These calculated values have been blurred a little, so none is exact

According to approximate DFT-HSE06, Zr on Hf's site next to interstitial H in HfO2 (space group Pca21) has a binding energy Eb ((Zr_Hf–H_i)⁻¹ formed from Zr_Hf⁰ + H_i⁻¹, positive means attraction) of 0.21 eV.

According to approximate DFT-HSE06, P on Si's site next to a vacancy of C in 3C-SiC (space group F-43m) has a binding energy Eb (neutral defects, positive means attraction) of 0.93 eV.

At the approximate DFT-HSE06 level, a pair made of the oxygen vacancy and fluorine on the oxygen site in alpha-aluminum oxide (space group R-3c) shows a binding energy Eb ((F_O–V_O)⁺³ formed from F_O⁺¹ + V_O⁺², positive means attraction) of -0.77 eV.

At the approximate DFT-HSE06 level, a pair made of zinc on the gallium site and scandium on the gallium site in wurtzite gallium(III) nitride (space group P63mc) shows a binding energy Eb (neutral defects, positive means attraction) of 0.44 eV.

At the approximate DFT-HSE06 level, interstitial F next to interstitial F in diamond-cubic Ge (space group Fd-3m) shows a binding energy Eb ((F_i–F_i)⁰ formed from F_i⁻¹ + F_i⁺¹, positive means attraction) of 0.89 eV.

According to approximate DFT-HSE06, a pair made of an interstitial hydrogen atom and magnesium on the silicon site in β-silicon nitride (space group P63/m) has a binding energy Eb (Fermi energy at mid-gap, positive means attraction) of 1.65 eV.

According to approximate DFT-HSE06, Mg on Si's site next to Mg on Si's site in α-quartz SiO2 (space group P3221) (remark: Mg_Si–Mg_Si can rearrange into a lower defect) has a binding energy Eb ((Mg_Si–Mg_Si)⁻² formed from Mg_Si⁻¹ + Mg_Si⁻¹, positive means attraction) of 0.73 eV.

At the approximate DFT-HSE06 level, a pair made of an interstitial hydrogen atom and the tungsten vacancy in 2H-tungsten disulphide (space group P63/mmc) shows a binding energy Eb ((V_W–H_i)⁰ formed from V_W⁻¹ + H_i⁺¹, positive means attraction) of 1.74 eV.